Properties predicted by machine learning for materials that may not exist (not calculations).

ML-r2SCAN+U+rVV10 run on RbPbCrCl6 (#149) finished: predicted minimum direct energy gap = 2.60 eV
ML-HSE06 hybrid DFT run on Th2Bi2Te3H2Br3 (#156) finished: predicted minimum direct energy gap = 1.30 eV